Machine-learning estimates for possibly hypothetical materials

We ran ML-r2SCAN on the (001) surface plane of gadolinium niobate [C2/m, No. 12] and found that its ionization energy is 6.88 eV. We ran ML-r2SCAN on the (010) surface plane of GaInO3 [P-1, No. 2] and found that its ionization energy is 6.69 eV.